Surrogate-model predictions

When the -2 state of Se in interstitial configuration in α-quartz SiO2 is calculated with estimated HSE06, the migration enthalpy is 0.6 eV.
When interstitial vanadium diffusion in monoclinic ZrO2 (P2_1/c, no. 14) (q = +5) is calculated with estimated r2SCAN meta-GGA, the migration barrier is 1.96 eV.
When C_O with a neighbouring V_O in the 0 charge state in Sc2O3 (Ia-3) (bixbyite) is calculated with ML-HSE06, the diffusion barrier is 1.98 eV.
We ran ML-estimated r2SCAN on copper hopping via vacancies in ZnS (F-43m) (zinc-blende, on Zn's site, paired with a vacancy of Zn, charge -1) and found that its energy barrier for diffusion (excluding formation) is 1.37 eV.
When mobile interstitial Si in charge state 0 in WS2 (P63/mmc) (bulk 2H) is calculated with surrogate r2SCAN, the migration energy is 1.11 eV.
We ran surrogate HSE06 on Ru on interstitial sites with charge 0 in monoclinic HfO2 and found that its migration energy is 2.66 eV.
When the +3 state of F_O–V_O pair in TiO2 (P42/mnm) (rutile) is calculated with surrogate r2SCAN, the diffusion barrier is 1.02 eV.
When As hopping via vacancies in BeO (P63mc) (wurtzite, on Be's site, paired with a vacancy of Be, charge +1) is calculated with ML-predicted HSE06, the migration barrier is 2.77 eV.
We ran ML-estimated r2SCAN on Mn_i(0) in MgO (Fm-3m) (rock-salt) and found that its migration energy is 0.26 eV.
When the Li_Co–V_Co complex in Co (P63/mmc) (hcp) is calculated with ML-predicted r2SCAN, the hopping barrier for long-range diffusion is 0.87 eV.
We ran surrogate r2SCAN on the N_O-V_O pair in the 0 charge state in hafnon, HfSiO4 and found that its rate-limiting migration barrier is 3.27 eV.
When Mo atom at an interstitial site, q = 0 in zinc-blende BAs is calculated with estimated r2SCAN, the migration energy is 2.49 eV.
We ran ML-estimated HSE06 on interstitial C diffusion in AlN (P63mc) (wurtzite, charge +4) and found that its migration enthalpy is 2.1 eV.
When Zr_i [+4] in rhombohedral YOF is calculated with surrogate r2SCAN, the diffusion barrier is 2.15 eV.
We ran surrogate r2SCAN on Mo interstitial in charge state +3 in Si2N2O (orthorhombic) and found that its migration energy is 0.98 eV.
We ran ML-r2SCAN on the C interstitial in the +2 charge state in AlAs (F-43m) (zinc-blende) and found that its kinetic barrier to long-range diffusion is 1 eV.